Machine-learning estimates, not calculations

According to ML-r2SCAN+rVV10, Fm-3m PmPo(100) on Fm-3m Cu(110) has a work of separation of 1.9 J/m2. According to ML-r2SCAN+rVV10, LaSn₃(111) on top of Rh(111) has a work of separation of 3.3 J/m2. According to ML-r2SCAN+rVV10, I4/mmm KrF2(101) on Fd-3m Si(100) has a work of separation of 9.4 J/m2. According to ML-r2SCAN+rVV10, FeNi(001) on top of Mo₅Si₃(100) has a work of separation of 5.1 J/m2. At the ML-r2SCAN+rVV10 level, Y(0001) in contact with MoO₂(010) (remark: this method has passed no lab check, and failed one on pairs that react) shows a work of separation of 3.7 J/m2. At the ML-r2SCAN+rVV10 level, CoSi₂(111) on top of Nb₂C(100) shows a work of separation of 3.4 J/m2. At the ML-r2SCAN+rVV10 level, CuPd(110) on W-ended W2B(001) (CuAl2 structure) (remark: this method has passed no lab check, and failed one on pairs that react) shows a work of separation of 4.9 J/m2. According to ML-r2SCAN+rVV10, Ta₂N(0001) on top of MgTiO₃(0001) (remark: this method failed a lab check: work of separation) has a work of separation of 3.2 J/m2.